At the ML model of a dielectric-dependent hybrid + SOC level, the BaTiO₃–PbSnO₃ heterointerface on a (001) Sr₀.₅Pb₀.₅Hf₀.₇₅Ti₀.₂₅O₃ substrate (remark: this method failed a lab check) shows an electron barrier from the first layer into the second of 0.22 eV. According to an ML model of a dielectric-dependent hybrid + SOC, the KNb₀.₂₅Ta₀.₇₅O₃–KNbO₃ heterointerface on a (001) LaScO₃ substrate (remark: this method failed a lab check) has an electron barrier from the first layer into the second of -0.41 eV. At the ML model of a dielectric-dependent hybrid + SOC level, β-In0.5Ga1.5O3/β-Al0.5In0.5GaO3 on β-Al0.25Ga1.75O3(010) (remark: this method failed a lab check) shows an electron barrier from the first layer into the second of 0.39 eV. At the ML model of a dielectric-dependent hybrid + SOC level, the β-Al₁.₂₅In₀.₂₅Ga₀.₅O₃–β-Ga₀.₅Al₁.₅O₃ heterointerface on a (001) β-Al₀.₅Ga₁.₅O₃ substrate (remark: this method failed a lab check) shows an electron barrier from the first layer into the second of 0.65 eV. According to an ML model of a dielectric-dependent hybrid + SOC, the β-AlGaO₃–β-Al₀.₇₅In₀.₅Ga₀.₇₅O₃ heterointerface on a (010) β-Al₀.₇₅Ga₁.₂₅O₃ substrate (remark: this method failed a lab check) has an electron barrier from the first layer into the second of -1.28 eV. At the ML model of a dielectric-dependent hybrid + SOC level, the LaScO₃–KSb₀.₅Nb₀.₅O₃ heterointerface on a (001) NdScO₃ substrate (remark: this method failed a lab check) shows an electron barrier from the first layer into the second of -2.14 eV. According to an ML model of a dielectric-dependent hybrid + SOC, the LaScO₃–Ba₀.₅Pb₀.₅Sn₀.₂₅Ti₀.₇₅O₃ heterointerface on a (001) GdScO₃ substrate (remark: this method failed a lab check) has an electron barrier from the first layer into the second of -2.87 eV. According to an ML model of a dielectric-dependent hybrid + SOC, the Bi₀.₅La₀.₅GaO₃–BaTiO₃ heterointerface on a (001) Ba₀.₅Sr₀.₅Sn₀.₂₅Ge₀.₇₅O₃ substrate (remark: this method failed a lab check) has an electron barrier from the first layer into the second of -1.40 eV. At the ML model of a dielectric-dependent hybrid + SOC level, the NaSbO₃–CaTiO₃ heterointerface on a (001) LaAlO₃ substrate (remark: this method failed a lab check) shows an electron barrier from the first layer into the second of 1.02 eV. At the ML model of a dielectric-dependent hybrid + SOC level, the YGaO₃–AgNbO₃ heterointerface on a (001) Ca₀.₅Pb₀.₅Zr₀.₅Ge₀.₅O₃ substrate (remark: this method failed a lab check) shows an electron barrier from the first layer into the second of -2.67 eV. At the ML model of a dielectric-dependent hybrid + SOC level, BaZrO3/Sr0.5Ca0.5SnO3 on BaTiO3(001) (remark: this method failed a lab check) shows an electron barrier from the first layer into the second of -0.95 eV. According to an ML model of a dielectric-dependent hybrid + SOC, the β-Ga₁.₇₅In₀.₂₅O₃–β-AlGaO₃ heterointerface on a (2̄01) β-Al₀.₇₅In₀.₅Ga₀.₇₅O₃ substrate (remark: this method failed a lab check) has an electron barrier from the first layer into the second of 0.76 eV. At the ML model of a dielectric-dependent hybrid + SOC level, the LaGaO₃–NaSbO₃ heterointerface on a (001) BiAlO₃ substrate (remark: this method failed a lab check) shows an electron barrier from the first layer into the second of -2.77 eV. According to an ML model of a dielectric-dependent hybrid + SOC, the AgNbO₃–LaSc₀.₇₅Ga₀.₂₅O₃ heterointerface on a (001) K₀.₅Na₀.₅TaO₃ substrate (remark: this method failed a lab check) has an electron barrier from the first layer into the second of 3.39 eV. At the ML model of a dielectric-dependent hybrid + SOC level, the SrHfO₃–LaScO₃ heterointerface on a (001) GdScO₃ substrate (remark: this method failed a lab check) shows an electron barrier from the first layer into the second of 0.39 eV. At the ML model of a dielectric-dependent hybrid + SOC level, the LaInO₃–NaTaO₃ heterointerface on a (001) CaTiO₃ substrate (remark: this method failed a lab check) shows an electron barrier from the first layer into the second of -1.26 eV. At the ML model of a dielectric-dependent hybrid + SOC level, β-In0.25Ga1.75O3/β-AlGaO3 on β-AlIn0.25Ga0.75O3(001) (remark: this method failed a lab check) shows an electron barrier from the first layer into the second of 1.11 eV. According to an ML model of a dielectric-dependent hybrid + SOC, β-Al0.75Ga1.25O3/β-Al1.25Ga0.75O3 on β-Ga2O3(−201) (remark: this method failed a lab check) has an electron barrier from the first layer into the second of 0.45 eV. At the ML model of a dielectric-dependent hybrid + SOC level, β-Al0.25In0.25Ga1.5O3/β-Al0.75In0.5Ga0.75O3 on β-Al0.25In0.25Ga1.5O3(010) (remark: this method failed a lab check) shows an electron barrier from the first layer into the second of 0.00 eV. At the ML model of a dielectric-dependent hybrid + SOC level, the β-Ga₂O₃–β-Al₁.₂₅In₀.₅Ga₀.₂₅O₃ heterointerface on a (2̄01) β-Al₀.₅Ga₁.₅O₃ substrate (remark: this method failed a lab check) shows an electron barrier from the first layer into the second of 0.58 eV. According to an ML model of a dielectric-dependent hybrid + SOC, the Ag₀.₅K₀.₅NbO₃–LaYO₃ heterointerface on a (001) SrTiO₃ substrate (remark: this method failed a lab check) has an electron barrier from the first layer into the second of 3.80 eV. According to an ML model of a dielectric-dependent hybrid + SOC, the Ag₀.₅K₀.₅TaO₃–SrHfO₃ heterointerface on a (001) SrTiO₃ substrate (remark: this method failed a lab check) has an electron barrier from the first layer into the second of 2.26 eV. At the ML model of a dielectric-dependent hybrid + SOC level, β-Al0.5Ga1.5O3/β-Al1.25In0.5Ga0.25O3 on β-Al1.5In0.5O3(010) (remark: this method failed a lab check) shows an electron barrier from the first layer into the second of -0.10 eV. According to an ML model of a dielectric-dependent hybrid + SOC, the PbSnO₃–PbZrO₃ heterointerface on a (001) LaScO₃ substrate (remark: this method failed a lab check) has an electron barrier from the first layer into the second of 0.64 eV.